# Machine-learning estimates (not first-principles results)

[ML-HSE06 hybrid DFT] ScZnIn (space group F-43m): estimated band gap = 0.0 eV
[ML-r2SCAN meta-GGA] LaCa2Ag (space group P4/mmm): bulk modulus = 28 GPa
[ML-r2SCAN meta-GGA] AlZnON (space group R32): formation energy = -1.6 eV/atom
[ML-r2SCAN meta-GGA] NbHfGeSb (space group P-4m2): phonon-limited resistivity at 300 K = 28 μΩ cm
[ML-r²SCAN with HSE06 band edges] Ta3B4/AlGaN2(0001) metal-semiconductor junction (remark: this method failed a lab check): electron barrier = 2.3 eV
[ML-r2SCAN meta-GGA] GaAlPdMg (space group F-43m): shear modulus = 23 GPa
[ML-HSE06 hybrid DFT] LaF3 (lanthanum(III) fluoride) (space group R-3c), substitutional oxygen on the fluorine site (remark: further charges may be stable): transition level above valence band (+1/0) = 2.1 eV
[ML-r2SCAN meta-GGA] Al4Rb2O7 (space group P2_1/m), neutral vacant oxygen site, O-rich: formation energy = 6.7 eV
[ML-r²SCAN+rVV10] amorphous Si–Ca–Al–O–N (29.9 at.% Si, 4.5 at.% Ca, 3.4 at.% Al, 47.9 at.% O and 14.3 at.% N) (remark: a learned potential made the glass): density = 2.6 g/cm³
[ML-HSE06 hybrid DFT] MgCa2Sb2 (space group P2_1/c): estimated band gap = 1.5 eV
[ML-r2SCAN meta-GGA] WZr11C12 (space group C2/m), interchange of one C atom and one W atom, charge: 0: energy to exchange two nearby atoms = 11.1 eV
[ML-r2SCAN meta-GGA] amorphous SiO2/HfO2 interface modified by an oxide layer of 50 at.% Cs and 50 at.% Hg on a cation basis (remark: a learned potential made the glass; this method failed a lab check; the HfO2 is largely crystalline): threshold shift = -1.66 V